Surrogate-model predictions

Task: estimate the ML-predicted HSE result for a Te dopant on an As site adjacent to a Ba dopant on a Ga site (TeAs–BaGa) in CuAu-I ordered InGaAs2 (chemically ordered alloy).
Answer: binding energy of the complex (energy released on pairing) for Fermi level at the conduction band minimum 0.41 eV

Q: What does ML-HSE give for an interstitial N atom adjacent to a Br dopant on an O site (N(i)–Br(O)) in α-quartz SiO2 (P3_221, No. 154)?
A: The binding energy of the complex (energy released on pairing) for Fermi level at the valence band maximum is -1.59 eV.

Task: estimate the estimated HSE result for a Re dopant on a Hf site adjacent to a Lu dopant on a Hf site (ReHf–LuHf) in polar orthorhombic HfO2 (Pca2_1, No. 29).
Answer: binding energy of the complex (energy released on pairing) for (Lu(Hf)-Re(Hf))⁶⁻ formed from Lu(Hf)¹⁻ + Re(Hf)⁵⁻ -0.49 eV

Q: What does ML-estimated HSE give for a Cl dopant on a C site adjacent to a Be dopant on a Si site (ClC–BeSi) in 3C-SiC (F-43m, No. 216)?
A: The binding energy of the complex (energy released on pairing) for neutral defects is 5.92 eV.